Values estimated by a neural network for known or invented materials (not calculations).

Crystal & Space group & System & Functional & Remark & Result \\
\hline
SrTa$_{3}$O$_{4}$ & No. 10 & - & ML-r2SCAN & - & formation energy -2.44 eV/atom \\
Ti3Sc3O & Fd-3m & (311) surface & ML-r2SCAN+rVV10 & - & surface energy 1.80 J/m2 \\
Ni$_{4}$Be$_{5}$Ge$_{2}$ & No. 164 & - & ML-r2SCAN & - & resistivity at 300 K 13.0 μΩ cm \\
ML TiS$_{3}$ supported on Y (0001) & - & - & ML-r2SCAN+rVV10 with HSE06 band edges & this method failed a lab check & electron barrier -0.04 eV \\